Formula; Space group; Case; Theory; Remark; Donor level (1+/0) above Ev [eV]
CsSm(CO3)2; C2/c; Tm on Sm's site; ML-r2SCAN with HSE06 band edges; "further charges may be stable; 4f levels left out"; 1.07
NaCuZrS3; No. 63; point defect F(S); ML-HSE06 hybrid DFT; further charges may be stable; 1.38
ordered Cd0.5Zn0.5Se; No. 8; point defect Tm(Zn); ML-r2SCAN+rVV10 with HSE06 band edges; "further charges may be stable; 4f levels left out"; 1.81
SrMg(AsO4)F; No. 15; point defect Va(As); ML-HSE06 hybrid DFT; further charges may be stable; 3.07
Cu6TaUSe8; No. 216; point defect Va(Se); ML-r2SCAN with HSE06 band edges; further charges may be stable; 0.80
AlSiP3; Pnma; S on P's site; ML-DD-RSH-CAM; further charges may be stable; 0.77
Li2TaNbO6; No. 146; point defect Ni(Nb); ML-HSE06 hybrid DFT; further charges may be stable; 1.23
zinc indate; No. 227; point defect Sb(i); ML-HSE06 hybrid DFT; further charges may be stable; 2.95